Estimates for ideal, clean interfaces

surrogate r2SCAN+rVV10 run on Ra(100) [Im-3m] on top of YPd3(100) [Pm-3m] finished: work of separation W_sep = 2.19 J m-2